Note: every value here is a machine-learned estimate of the named method's result; none was calculated or measured. Some random noise has been added.

What does estimated HSE06 give for the neutral complex binding energy of the Ge monovacancy and a single Mg atom replacing Ge on neighbouring sites in SiGe, ordered as zinc blende (the real alloy is random)? about 2.64 eV.
The estimated HSE06 number for the sequential binding energy (energy with which the preformed neutral cluster holds one further neutral interstitial) of the complex formed when an extra Au atom between lattice sites joins a vacancy decorated with two Se on adjacent substitutional sites in silicon is 3.8 eV.
According to estimated HSE06, the total vacancy-dopant binding energy for a cluster of one Sn and three Al substituted next to a vacancy in Si (remark: all defects neutral) equals 4.4 eV.
[estimated HSE06] The pair binding energy for Ru occupying one Ge site and Hf at an interstitial site in adjacent positions in the germanium lattice (remark: all defects neutral) is 2.3 eV.
The value we adopt for the estimated HSE06 trap binding energy (last interstitial only, all species neutral, positive if trapped) of an interstitial Cr atom added to a monovacancy with two S substituted in its first shell in Si is 1.58 eV.
Our estimated HSE06 estimate of the incremental interstitial binding energy for a cluster of three Se substituted next to a vacancy in Ge (Fd-3m) after capturing the Cu_i defect (remark: all defects neutral) is 2.10 eV.
The estimated HSE06 value of the binding energy (cost of moving the two defects far apart, all species neutral) for the 1NN complex of a single Zn interstitial with Sr at a site normally held by Ge in germanium is 3.3 eV.
System: silicon containing interstitial S and interstitial Ta as nearest neighbours; functional: estimated HSE06; pair binding strength (energy by which the neutral pair lies below its separate neutral constituents): 0.66 eV.
System: the Ru_Ge substitutional defect next to interstitial O in SiGe (F-43m) (remark: all defects neutral); functional: estimated HSE06; defect-pair binding energy: 0.15 eV.
Density functional theory with estimated HSE06 puts the binding energy (separated minus paired, all defects neutral) for a pair of adjacent defects in silicon comprising substitutional Mg and In on a host lattice site at 0.8 eV.
Using estimated HSE06, we find that the incremental interstitial binding energy for the vacancy-dopant cluster C4V in Si with an extra Li atom between lattice sites attached (remark: all defects neutral) is 2.6 eV.
For the total binding energy (energy released on assembling the neutral cluster from isolated neutral defects) for the vacancy-centred Al2Bi2V cluster in Ge (Fd-3m), the estimated HSE06 value is about 4.14 eV.
Within estimated HSE06, the interstitial trapping energy (energy before capture minus energy after, neutral charge states throughout) for the H_i defect trapped by a monovacancy with one B substituted in its first shell in silicon comes to 3.0 eV.
With the estimated HSE06 functional, the neutral-pair binding energy for one Ru atom in place of a host Ge atom in the first coordination shell of an extra Cr atom between lattice sites in SiGe, ordered as zinc blende (the real alloy is random) works out to 1.7 eV.
Estimated HSE06 | a complex of Al at a site normally held by Ge and a single Cr interstitial at nearest-neighbour separation in SiGe (F-43m) | pair binding strength (energy by which the neutral pair lies below its separate neutral constituents) | 1.6 eV
